These calculated values have been blurred a little, so none is exact

approximate r2SCAN meta-GGA predicts that S$_{i}$ migration in wurtzite AlN (q=-2) (remark: r2SCAN's barrier changed by +0.35 eV from the smaller supercell to the larger, so it may not be converged in the cell's size) has a migration barrier in the (0 0 1) plane of 0.63 eV.
approximate r2SCAN meta-GGA predicts that Zr migration by the vacancy mechanism in TiC [Fm-3m] (rock-salt, on Ti's site, paired with a vacancy of Ti) (remark: The C atoms round a vacancy of Ti can bond to each other in many ways, of which a search meets only some) has a migration energy (E$_m$) for three-dimensional transport of 5.29 eV.
approximate HSE06 hybrid DFT predicts that Cu$_{i}$ migration in zircon-type ZrSiO$_4$ (q=+2, unpaired electrons: 1) has a ΔE$_m$ ([0 0 1] direction) of 0.41 eV.
approximate r2SCAN meta-GGA predicts that K$_{i}$ migration in 3C-SiC (q=+1, unpaired electrons: 2) (remark: If the spin changes on the way, to 0 unpaired electrons, the barrier in r2SCAN could be as low as 1.42 eV; If the spin changes on the way, to 0 unpaired electrons, the barrier in HSE06 could be as low as 1.24 eV) has a migration energy (E$_m$) for three-dimensional transport of 1.45 eV.